Predictions of a model fitted to DFT for possibly hypothetical materials (not calculations)

* Ir15SnY16 (Fm-3m, cubic), (210) surface: ML-DFT (r2SCAN) γ_surf 1.53 J/m2
* Cs6AlAs3 (P21/m), (001) surface, from the bulk band edges: ML-r²SCAN+rVV10 VBM depth below vacuum 1.72 eV
* F8LiMg2Rh (P-421m, tetragonal): ML-hybrid DFT (HSE06) predicted electronic band gap 4.24 eV
* Pd4CuIn (C2/m), (40-1) surface: an ML model of the study of adsorption in HSE06 (starting from r²SCAN's structures) ΔE_S* (HSE06) -1.28 eV
* monoclinic La2Si2O7(011) on a zircon-type TaBO4(110) substrate: ML-r²SCAN+rVV10 with HSE06 band edges valence band discontinuity ΔE_v (positive if higher in the film) 2.22 eV
* Pd3Zn (I4/mmm, tetragonal): ML-DFT (PBEsol) shear modulus G 48.0 GPa
* hexagonal BeO(0001)A on a cubic PbTe(100) substrate: ML-r²SCAN+rVV10 with HSE06 band edges valence band discontinuity ΔE_v (positive if higher in the film) -3.78 eV
* As3CoFe2Mn2Ni (I4/mmm, tetragonal): ML-r²SCAN+rVV10 bulk modulus K 124 GPa